About these data: all values are estimated by a machine-learned model of the named method and are neither calculated nor measured. Some random noise has been added.

[estimated DFT-HSE06] The Eb (neutral pair from neutral constituents, positive means attraction) for platinum in an interstitial position adjacent to a phosphorus dopant on a nitrogen site in alpha-gallium nitride is 1.21 eV.
The estimated r²SCAN+rVV10 prediction for the relaxed work of separation (cost per unit area of detaching the film, with the impurity on the more favourable face) of the Pd(111)/MoO2(-101) stack with 1.1e15 O atoms per square centimetre between the layers (remark: this method has passed no lab check, and failed one on pairs that react) is about 1.0 J/m².
Estimated DFT-r2SCAN | the C_Si substitutional defect where HfZn2 (relaxed from COD 7221109) meets Si(110) (remark: an idealized interface) | segregation energy | about -1.1 eV
The short answer is that the estimated DFT-r2SCAN relaxed work of separation (cost per unit area of detaching the film, with the impurity on the more favourable face) for the interface between Ru(0001) and MgO(110) containing a sheet density of 9.6e14 S atoms per cm² (remark: not checked against measurements) is 0.8 J/m².
The value we adopt for the estimated r²SCAN+rVV10 relaxed work of adhesion of an overlayer of Pt(111) on ReO3(110) with 10.7 atoms of B per square nanometre at the buried interface (remark: this method has passed no lab check, and failed one on pairs that react) is about 1.34 J/m².
Estimated r²SCAN+rVV10 | the Sb(0001)/C-terminated W2C(110) stack with 10.0 atoms of O per square nanometre between the layers (remark: this method has passed no lab check, and failed one on pairs that react) | relaxed separation energy per unit area | 0.3 J/m²
If you need the dopant segregation energy (best interface site relative to the semiconductor interior, negative if the interface is preferred) for a single B interstitial sitting between the Nb5Si3 film and the Ge(111) surface (remark: an idealized interface), estimated DFT-r2SCAN gives -2.05 eV.
Estimated DFT-HSE06 predicts the pairing energy (positive if bound) for neutral defects for the Nb_Ge–Mn_Ge center in zinc-blende Si0.5Ge0.5 (atomically ordered alloy) to be 1.4 eV.
With estimated DFT-HSE06, the binding energy for neutral pair from neutral constituents (positive if bound) for a complex of hydrogen substituting for oxygen and cadmium substituting for lanthanum in rhombohedral lanthanum aluminate is 0.9 eV.
Turning to an extra Ni atom between lattice sites trapped by a dopant-vacancy complex of composition SV in diamond cubic silicon, the estimated DFT-HSE06 interstitial binding energy (relative to the existing neutral cluster and a distant neutral interstitial, positive if bound) amounts to 3.4 eV.
Method: estimated DFT-HSE06; property: binding energy of the complex for neutral pair from neutral constituents (energy released on pairing); structure: Mo on Ga's site next to interstitial S in wurtzite GaN (P63mc); value: about 1.9 eV.
Modelling B occupying one Ge site at the Ge(110) face beneath a layer of EuSi2 (remark: an idealized interface) with estimated DFT-r2SCAN, one finds that the energy of segregation (dopant at the optimal interface site minus dopant in the semiconductor) is -1.0 eV.
If you need the interface segregation energy (lowest-energy interface site minus semiconductor bulk site) for the C49-TiSi2/Ge(111) interface with substitutional Sn on the Ge site (remark: an idealized interface), estimated DFT-r2SCAN gives -0.1 eV.
Estimated DFT-r2SCAN predicts the interfacial dopant segregation energy for interstitial Mo placed at the Yb-on-Si(001) interface (remark: an idealized interface) to be -1.47 eV.
We report the estimated DFT-r2SCAN energy of segregation (dopant at the optimal interface site minus dopant in the semiconductor) for V3Ir (relaxed from COD 1523683) on Si(001) with Sc at an interstitial site at the interface (remark: an idealized interface) as -3.4 eV.
This section concerns P occupying one Si site at the Pt2Ge/Si(111) interface (remark: an idealized interface), whose segregation energy (energy change on moving the dopant from inside the semiconductor to its most stable interface site) in estimated DFT-r2SCAN is -0.7 eV.
In estimated DFT-HSE06, the sequential binding energy (energy with which the preformed neutral cluster holds one further neutral interstitial) associated with one B atom in an interstitial position attached to a vacancy with one Be on neighbouring lattice sites in diamond cubic Si is 5.93 eV.
